Estimated by a model fitted to DFT

When the cubic LaNi2(100)/monoclinic indium tantalate (110) interface is calculated with ML-estimated r²SCAN+rVV10 (remark: this method failed a lab check: work of separation), the ideal work of separation (W_sep) is 3.01 J/m².
When the tetragonal iron platinum (001)/tetragonal niobium arsenide (101) interface is calculated with ML-estimated r²SCAN+rVV10, the ideal work of separation (W_sep) is 3.93 J/m².
When the tetragonal niobium phosphide (001)/orthorhombic dicalcium stannide (100) interface is calculated with ML-estimated r²SCAN+rVV10 (remark: this method failed a lab check: work of separation), the ideal work of separation (W_sep) is 1.97 J/m².
When the α-Ti3SiC2(0001)/rhombohedral neodymium aluminate (10-11) interface is calculated with ML-estimated r²SCAN+rVV10 (remark: this method failed a lab check: work of separation), the ideal work of separation (W_sep) is 2.16 J/m².
When the tetragonal MnIr(101)/cubic TiIr3(100) interface is calculated with ML-estimated r²SCAN+rVV10, the ideal work of separation (W_sep) is 5.22 J/m².
When P6/mmm SrPd5(0001) on Fd-3m HfW2(111) is calculated with ML-estimated r²SCAN+rVV10, the ideal work of separation (W_sep) is 5.78 J/m².
When the tetragonal V3B2(201)/tetragonal copper indium diselenide (110) interface is calculated with ML-estimated r²SCAN+rVV10 (remark: this method failed a lab check: work of separation), the ideal work of separation (W_sep) is 2.17 J/m².
When Cmcm Fe3Al2Si4(001) on Pm-3m AuZn(110) is calculated with ML-estimated r²SCAN+rVV10, the ideal work of separation (W_sep) is 2.74 J/m².
When the cubic nickel monoaluminide (110)/hexagonal niobium nitride (10-12) interface is calculated with ML-estimated r²SCAN+rVV10, the ideal work of separation (W_sep) is 3.33 J/m².
When the fcc nickel(110)/hexagonal cadmium sulfide (11-20) interface is calculated with ML-estimated r²SCAN+rVV10 (remark: this method failed a lab check: work of separation), the ideal work of separation (W_sep) is 2.03 J/m².
When the rhombohedral RbDyO2(10-14)/tetragonal PZT 50/50 (110) [perovskite (100)] interface is calculated with ML-estimated r²SCAN+rVV10, the ideal work of separation (W_sep) is 1.45 J/m².
When I4/m Nb5Se4(110) on Fm-3m LaSe(100) is calculated with ML-estimated r²SCAN+rVV10, the ideal work of separation (W_sep) is 1.02 J/m².
When bismuth oxychloride (001) (matlockite structure) with a niobium(110) overlayer is calculated with ML-estimated r²SCAN+rVV10 (remark: this method failed a lab check: a work of adhesion's change between two substrates), the separation work is 1.2 J/m².
When the fcc rhodium(100)/cubic iron(100) interface is calculated with ML-estimated r²SCAN+rVV10, the ideal work of separation (W_sep) is 4.83 J/m².
When the orthorhombic Cu2SnTe3(101)/β-PbF2(111) interface is calculated with ML-estimated r²SCAN+rVV10 (remark: this method failed a lab check: work of separation), the ideal work of separation (W_sep) is 0.44 J/m².
When I4/mmm Sr2TiO4(001) on P4/nmm LaCuOSe(102) is calculated with ML-estimated r²SCAN+rVV10, the ideal work of separation (W_sep) is 1.03 J/m².
When P63/mmc Mg(0001) on Cmcm Hf3AlN(001) is calculated with ML-estimated r²SCAN+rVV10, the ideal work of separation (W_sep) is 2.29 J/m².
When the fcc gold(111)/trigonal titanium ditelluride (0001) interface is calculated with ML-estimated r²SCAN+rVV10, the ideal work of separation (W_sep) is 0.79 J/m².
We ran ML-estimated r²SCAN+rVV10 on the hexagonal PtSb(10-10)/tetragonal copper gallium diselenide (101) interface (remark: this method failed a lab check: work of separation) and found that its ideal work of separation (W_sep) is 0.63 J/m².
When the tantalum nitride (10-10) (P-62m)/CrB-type nickel monoboride (110) interface is calculated with ML-estimated r²SCAN+rVV10, the ideal work of separation (W_sep) is 4.19 J/m².
When the tetragonal copper indium sulfide (101)/rhombohedral boron subphosphide (01-12) interface is calculated with ML-estimated r²SCAN+rVV10, the ideal work of separation (W_sep) is 2.17 J/m².
When Cmcm ZrGe2(010) on I41/amd Sn(100) is calculated with ML-estimated r²SCAN+rVV10, the ideal work of separation (W_sep) is 1.77 J/m².
When niobium carbide (001) (rock salt structure) with a Pt3Sn(111) overlayer is calculated with ML-estimated r²SCAN+rVV10 (remark: this method has passed no lab check, and failed one on pairs that react), the separation work is 2.22 J/m².
We ran ML-estimated r²SCAN+rVV10 on the orthorhombic palladium diselenide (001)/tetragonal AgIn5Se8(001) interface and found that its ideal work of separation (W_sep) is 0.39 J/m².
When TiAl-terminated Ti3AlN(001) (antiperovskite structure) with a thallium(0001) overlayer is calculated with ML-estimated r²SCAN+rVV10 (remark: this method has passed no lab check, and failed one on pairs that react), the separation work is 1.56 J/m².
We ran ML-estimated r²SCAN+rVV10 on the cubic LaPb3(100)/cubic TiW(110) [bcc (110)] interface and found that its ideal work of separation (W_sep) is 2.36 J/m².
When the hcp osmium(10-10)/monoclinic hexaindium heptasulfide (001) interface is calculated with ML-estimated r²SCAN+rVV10 (remark: this method failed a lab check: work of separation), the ideal work of separation (W_sep) is 2.11 J/m².
When Ta-terminated tantalum diboride (0001) (aluminium diboride structure) with an yttrium(0001) overlayer is calculated with ML-estimated r²SCAN+rVV10 (remark: this method has passed no lab check, and failed one on pairs that react), the separation work is 3.34 J/m².
When the cubic YPt3(110)/cubic zinc gallate (110) interface is calculated with ML-estimated r²SCAN+rVV10 (remark: this method failed a lab check: work of separation), the ideal work of separation (W_sep) is 2.03 J/m².
We ran ML-estimated r²SCAN+rVV10 on Pnma Li3PO4(101) on I-42d ZnSnAs2(100) and found that its ideal work of separation (W_sep) is 0.69 J/m².
We ran ML-estimated r²SCAN+rVV10 on the orthorhombic SrCaGe(001)/rhombohedral Y6WO12(10-11) interface and found that its ideal work of separation (W_sep) is 1.45 J/m².
We ran ML-estimated r²SCAN+rVV10 on the monoclinic lanthanum tantalate (100)/zinc-blende beryllium telluride (110) interface and found that its ideal work of separation (W_sep) is 1.06 J/m².